# Estimates from a network trained on simulations for real and hypothetical materials

Q: What does ML-HSE06+SOC give for InAs1−xPx (x = 0.875)/CdTe, pseudomorphic on In0.482Al0.518As(110) (remark: this method failed a lab check)?
A: The conduction band offset (CdTe relative to InAs0.125P0.875) is 0.3 eV.